Surrogate-model predictions

## V3Sn(100)/LaH2(111) stack
surrogate r2SCAN+rVV10 results
ideal work of separation (W_sep): 2 J/m2

## TiSe(10-10)/AuBr(001) stack
surrogate r2SCAN+rVV10 results
remark: this method failed a lab check: work of separation
ideal work of separation (W_sep): 0.22 J/m2

## Pt2Si(101)/CoGe(001) stack
surrogate r2SCAN+rVV10 results
ideal work of separation (W_sep): 3.19 J/m2

## Co2B(101)/Au(111) stack
surrogate r2SCAN+rVV10 results
ideal work of separation (W_sep): 2.99 J/m2

## Pm-3m ScAl3(110) on C2/m CoGe(100)
surrogate r2SCAN+rVV10 results
ideal work of separation (W_sep): 2.9 J/m2

## P6422 TaSi2(0001) on P63/mmc Ti2GaC(0001)
surrogate r2SCAN+rVV10 results
ideal work of separation (W_sep): 4.89 J/m2

## Cu3Au(100)/Si3Ge(112) [diamond structure (110)] stack
surrogate r2SCAN+rVV10 results
remark: this method failed a lab check: work of separation
ideal work of separation (W_sep): 2.78 J/m2

## BaSnO3(110)/ScNiSb(110) stack
surrogate r2SCAN+rVV10 results
ideal work of separation (W_sep): 2.56 J/m2